CdSr on an amorphous Al<sub>2</sub>O<sub>3</sub> substrate was studied in ML-r²SCAN (remark: a learned potential made the glass; this method failed a lab check), where its effective work function equals 3.28 eV.

Within ML-r²SCAN, orthorhombic SmMg2Pt in Cmcm is found to have a resistivity at 300 K of 33.3 μΩ cm.

an AcH<sub>2</sub>(111) contact to MgMoN<sub>2</sub>(0001) was studied in ML-r2SCAN+rVV10 with HSE06 band edges (remark: this method failed a lab check), where its electron barrier equals 1.26 eV.

Within ML-HSE, a neutral O monovacancy in tetrarooseveltite (bismuth arsenate) (O-rich limit) is found to have a defect formation energy of 2.20 eV.

Within ML-r2SCAN with hybrid band edges, the 1L-WS<sub>2</sub>–amorphous PPrO<sub>3</sub> interface (remark: a learned potential made the glass; this method failed a lab check; 4f levels left out) is found to have an electron barrier of 3.19 eV.

Within ML-HSE, zinc monoarsenide in P-1, triclinic is found to have an estimated band gap of 0.50 eV.

Within ML-HSE, Li<sub>2</sub>SiC<sub>6</sub>H<sub>3</sub> in P-3c1, trigonal is found to have an estimated band gap of 0.60 eV.

Within ML-r2SCAN with HSE06 band edges, Sc on Zn's site in CaZnF4 in I41/a (in the growth that favours it most) (remark: further charges may be stable) is found to have a formation energy with Fermi level in mid gap of -1.14 eV.